ML-HSE06 + spin-orbit coupling gives In0.75Ga0.25As0.8125Sb0.1875/InAs on In0.75Al0.25As(001) (remark: this method failed a lab check) a hole barrier from the first layer into the second of 0.18 eV.